According to ML-HSE06 + spin-orbit coupling, the Ga0.3125In0.6875As/In0.1875Al0.8125As0.5Sb0.5 interface on a (001) InAs substrate (remark: this method failed a lab check) has a valence-band edge of In0.6875Ga0.3125As above that of In0.1875Al0.8125As0.5Sb0.5 of 0.05 eV.
At the ML-HSE06 + spin-orbit coupling level, In0.1875Al0.6875Ga0.125As/In0.875Ga0.125As on In0.25Ga0.75As(001) (remark: this method failed a lab check) shows a valence-band edge of In0.1875Al0.6875Ga0.125As above that of In0.875Ga0.125As of -0.56 eV.
At the ML-HSE06 + spin-orbit coupling level, the GaP0.9375As0.0625/Ga0.875In0.125P interface on a (001) GaAs substrate (remark: this method failed a lab check) shows a valence-band edge of GaAs0.0625P0.9375 above that of In0.125Ga0.875P of 0.07 eV.
At the ML-HSE06 + spin-orbit coupling level, the In0.8125Ga0.1875As0.625P0.375/Al0.875In0.125Sb interface on a (001) GaAs0.125Sb0.875 substrate (remark: this method failed a lab check) shows a valence-band edge of In0.8125Ga0.1875As0.625P0.375 above that of In0.125Al0.875Sb of -0.42 eV.
At the ML-HSE06 + spin-orbit coupling level, the Mg0.75Zn0.25S/Ge0.15625Si0.84375 interface on a (001) Si0.25Ge0.75 substrate (remark: this method failed a lab check) shows a valence-band edge of Zn0.25Mg0.75S above that of Si0.84375Ge0.15625 of -2.04 eV.
At the ML-HSE06 + spin-orbit coupling level, the ZnSe0.8125S0.1875/In0.3125Ga0.6875As0.1875P0.8125 interface on a (001) In0.6875Ga0.3125P substrate (remark: this method failed a lab check) shows a valence-band edge of ZnS0.1875Se0.8125 above that of In0.3125Ga0.6875As0.1875P0.8125 of -0.61 eV.
At the ML-HSE06 + spin-orbit coupling level, the Ge/Zn0.75Mg0.25S0.5Se0.3125Te0.1875 interface on a (110) Ge substrate (remark: this method failed a lab check) shows a valence-band edge of Ge above that of Zn0.75Mg0.25S0.5Se0.3125Te0.1875 of 1.62 eV.
At the ML-HSE06 + spin-orbit coupling level, the GaAs/GaSb0.375As0.625 interface on a (001) GaSb substrate (remark: this method failed a lab check) shows a valence-band edge of GaAs above that of GaAs0.625Sb0.375 of -0.12 eV.
According to ML-HSE06 + spin-orbit coupling, the Ge0.34375Si0.65625/Si0.40625Ge0.5Sn0.09375 interface on a (110) Si substrate (remark: this method failed a lab check) has a valence-band edge of Si0.65625Ge0.34375 above that of Si0.40625Ge0.5Sn0.09375 of -0.51 eV.
According to ML-HSE06 + spin-orbit coupling, Si0.96875Ge0.03125/Si0.875Sn0.125 on Si0.75Ge0.25(001) (remark: this method failed a lab check) has a valence-band edge of Si0.96875Ge0.03125 above that of Si0.875Sn0.125 of -0.36 eV.
According to ML-HSE06 + spin-orbit coupling, the CdTe0.625Se0.375/Zn0.1875Cd0.8125Se0.25Te0.75 interface on a (110) MgTe substrate (remark: this method failed a lab check) has a valence-band edge of CdSe0.375Te0.625 above that of Zn0.1875Cd0.8125Se0.25Te0.75 of -0.07 eV.
At the ML-HSE06 + spin-orbit coupling level, In0.5Ga0.5As0.25P0.75/In0.25Ga0.75As0.8125P0.1875 on GaAs(110) (remark: this method failed a lab check) shows a valence-band edge of In0.5Ga0.5As0.25P0.75 above that of In0.25Ga0.75As0.8125P0.1875 of -0.28 eV.
At the ML-HSE06 + spin-orbit coupling level, the AlSb0.3125As0.6875/InP0.25As0.75 interface on a (001) GaSb substrate (remark: this method failed a lab check) shows a valence-band edge of AlAs0.6875Sb0.3125 above that of InAs0.75P0.25 of 0.08 eV.
At the ML-HSE06 + spin-orbit coupling level, the Cd0.25Mg0.75S0.625Se0.375/Ga0.25In0.75P interface on a (001) AlP0.625Sb0.375 substrate (remark: this method failed a lab check) shows a valence-band edge of Cd0.25Mg0.75S0.625Se0.375 above that of In0.75Ga0.25P of -1.32 eV.
At the ML-HSE06 + spin-orbit coupling level, the In0.75Al0.25As0.75Sb0.25/In0.9375Al0.0625As0.5Sb0.5 interface on a (001) GaSb substrate (remark: this method failed a lab check) shows a valence-band edge of In0.75Al0.25As0.75Sb0.25 above that of In0.9375Al0.0625As0.5Sb0.5 of -0.32 eV.
At the ML-HSE06 + spin-orbit coupling level, the InP0.875As0.125/InP0.75As0.25 interface on a (001) InAs0.6875P0.3125 substrate (remark: this method failed a lab check) shows a valence-band edge of InAs0.125P0.875 above that of InAs0.25P0.75 of -0.03 eV.
According to ML-HSE06 + spin-orbit coupling, In0.4375Ga0.5625As0.6875P0.3125/Al0.0625Ga0.9375As on In0.125Ga0.875As(001) (remark: this method failed a lab check) has a valence-band edge of In0.4375Ga0.5625As0.6875P0.3125 above that of Al0.0625Ga0.9375As of -0.04 eV.
According to ML-HSE06 + spin-orbit coupling, the Ga0.375Al0.625As/AlSb0.5As0.5 interface on a (001) GaAs substrate (remark: this method failed a lab check) has a valence-band edge of Al0.625Ga0.375As above that of AlAs0.5Sb0.5 of -0.59 eV.
At the ML-HSE06 + spin-orbit coupling level, AlAs0.5625Sb0.4375/In0.625Al0.375As on InAs0.4375P0.5625(110) (remark: this method failed a lab check) shows a valence-band edge of AlAs0.5625Sb0.4375 above that of In0.625Al0.375As of 0.14 eV.
At the ML-HSE06 + spin-orbit coupling level, In0.1875Al0.0625Ga0.75Sb/InAs0.375P0.625 on In0.25Al0.75Sb(001) (remark: this method failed a lab check) shows a valence-band edge of In0.1875Al0.0625Ga0.75Sb above that of InAs0.375P0.625 of 0.55 eV.
According to ML-HSE06 + spin-orbit coupling, the In0.125Al0.5625Ga0.3125As/In0.875Ga0.125As0.5P0.5 interface on a (001) InP substrate (remark: this method failed a lab check) has a valence-band edge of In0.125Al0.5625Ga0.3125As above that of In0.875Ga0.125As0.5P0.5 of 0.00 eV.
According to ML-HSE06 + spin-orbit coupling, the In0.3125Ga0.6875As0.1875Sb0.8125/AlSb0.5As0.5 interface on a (001) InP substrate (remark: this method failed a lab check) has a valence-band edge of In0.3125Ga0.6875As0.1875Sb0.8125 above that of AlAs0.5Sb0.5 of 0.91 eV.
According to ML-HSE06 + spin-orbit coupling, the GaAs/AlSb0.8125As0.1875 interface on a (001) GaAs substrate (remark: this method failed a lab check) has a valence-band edge of GaAs above that of AlAs0.1875Sb0.8125 of -0.56 eV.
At the ML-HSE06 + spin-orbit coupling level, Ge0.875Sn0.125/Si0.34375Ge0.5625Sn0.09375 on Si0.25Ge0.75(001) (remark: this method failed a lab check) shows a valence-band edge of Ge0.875Sn0.125 above that of Si0.34375Ge0.5625Sn0.09375 of 0.38 eV.